Estimates for ideal, clean interfaces

formula  method  remark  interface separation energy [J m⁻²]
PrPt2(111) on an ε-GaSe(0001) substrate  surrogate r2SCAN+rVV10  this method failed a lab check: work of separation  1.05
TbZn(111) on a CaI2(0001) substrate  surrogate r2SCAN+rVV10  this method failed a lab check: work of separation  0.5
Th(100) on an YbPd(111) substrate  surrogate r2SCAN+rVV10  -  2.98
NdTe(100) on a HfB12(111) substrate  surrogate r2SCAN+rVV10  -  2.28